Within ML-r2SCAN, ZnTe(110) covered by VRh is found to have an interface energy of 0.85 J/m². Within ML-r2SCAN, the (111) surface plane of HfPdSb (F-43m) is found to have a surface energy of 0.81 J/m2. Mo(110) on NaF(001) (rock salt structure) was studied in ML-r2SCAN+rVV10 (remark: this method failed a lab check), where its work of separation equals 0.41 J/m². Se2O5F2 (P-421c) was studied in ML-r2SCAN+rVV10, where its energy of formation equals -0.93 eV/atom. a-Sb27Te23Se25S25 was studied in ML-r2SCAN+rVV10 (remark: a learned potential made the glass), where its Young's modulus equals 19.7 GPa. amorphous Zn54Al35W11 oxide was studied in ML-r2SCAN+rVV10 (remark: a learned potential made the glass), where its density equals 5.02 g/cm³. Within ML-r2SCAN, CaSnPb5C2O12 (Ama2) is found to have a shear modulus of 26.4 GPa. Within ML-r2SCAN+rVV10 with HSE06 band edges, Cd-site Te (TeCd) in ordered CdSn0.5Si0.5As2 (I-4) (growth conditions giving the lowest defect formation energy) (remark: further charges may be stable) is found to have a formation energy with Fermi level in mid gap of 1.82 eV. Within ML-r2SCAN+rVV10, B3TePt9S2 (P2/m) is found to have an energy of formation of -0.25 eV/atom. Se on As's site in As2O5 (P41212) was studied in ML-r2SCAN with HSE06 band edges (remark: further charges may be stable), where its transition level above valence band (+1/0) equals 2.92 eV. Tl2CeAg2Te4 (C2/m) was studied in ML-r2SCAN+rVV10, where its mean electron mass equals 20.8 m_e. the MgGa2O4(001)–Pt(111) interface was studied in ML-r2SCAN+rVV10 with HSE06 band edges, where its electron barrier equals 2.35 eV. Within ML-HSE06, the (001) surface plane of AlTaF6 (I4/mmm) (from the bulk band edges) is found to have an ionization energy of 6.00 eV. a crystalline NbAlC2 gate electrode on HfO2, with 7 O/nm² at the interface was studied in ML-r2SCAN (remark: a learned potential made the glass; this method failed a lab check), where its effective work function equals 4.10 eV. Within ML-r2SCAN with HSE06's shift, a-(Al2O3)0.56(La2O3)0.28(Bi2O3)0.16 (remark: a learned potential made the glass; this method failed a lab check) is found to have a predicted Tauc gap of 4.20 eV. Within ML-r2SCAN with HSE06 band edges, ZnSe(001) covered by ScNi2 (remark: this method failed a lab check) is found to have an electron barrier of 0.79 eV. the GaPO4(01−12)–RuAl(110) interface was studied in ML-r2SCAN+rVV10 (remark: this method failed a lab check), where its work of separation equals 1.22 J/m². Within ML-r2SCAN, a-Al0.58Si0.42O0.983N0.484 (remark: a learned potential made the glass) is found to have a formation energy of -2.34 eV/atom. a-(TiO2)0.589(Al2O3)0.227(MgO)0.184 was studied in ML-r2SCAN+rVV10 (remark: a learned potential made the glass), where its formation energy equals -3.24 eV/atom. ordered CsNaFrIn2.5Ga0.5Te6 (C2/c) (temperature: 300) was studied in ML-r2SCAN, where its mean lattice thermal conductivity with one isotope of each element at 300 K by the Boltzmann equation in r2SCAN equals 0.240 W/(m K). Within ML-r2SCAN+rVV10, MnSb4Se7 (Cm) is found to have a mean electron mass of 0.240 m_e. Within an ML model of a dielectric-dependent hybrid + spin-orbit coupling, LaGaO3/K0.5Ag0.5NbO3 on SrZr0.5Sn0.5O3(001) (remark: this method failed a lab check) is found to have a hole barrier from the first layer into the second of -0.40 eV. Within ML-HSE06, KCdBr3 (Pnma) is found to have a predicted band gap of 4.09 eV. Within ML-r2SCAN with HSE06 band edges, Ge-site P (PGe) in Ca3Ge4 (P63/m) (remark: further charges may be stable) is found to have a transition level above valence band (+1/0) of 0.67 eV. amorphous Hf80Al20 oxynitride with 16% N was studied in ML-r2SCAN (remark: a learned potential made the glass), where its static dielectric constant equals 19.0. Ti-site vanadium in In4Ti3O12 (Pc) was studied in ML-HSE06 (remark: further charges may be stable), where its transition level above valence band (0/-1) equals 3.03 eV. Cs4Ga3BTe4S4 (C2/c) was studied in ML-r2SCAN and r2SCAN+rVV10, where its static permittivity equals 7.6. monolayer WSSe (S side down) on Sb(01-12) was studied in ML-r2SCAN+rVV10 with HSE06 band edges (remark: this method failed a lab check), where its electron barrier equals 0.38 eV. amorphous Si54Al46 oxynitride with 19% N was studied in ML-r2SCAN+rVV10 (remark: a learned potential made the glass), where its density equals 2.77 g/cm³. the ZrSiO4(100)–Ce(001) interface was studied in ML-r2SCAN+rVV10 with HSE06 band edges, where its electron barrier equals 1.34 eV. Within an ML model of a dielectric-dependent hybrid + spin-orbit coupling, CaGe0.5Ti0.5O3/BiAl0.5Lu0.5O3 on GdScO3(001) (remark: this method failed a lab check) is found to have a hole barrier from the first layer into the second of -0.83 eV. a-Ta10Ge16As44Se30 was studied in ML-r2SCAN+rVV10 (remark: a learned potential made the glass), where its formation energy equals -0.14 eV/atom.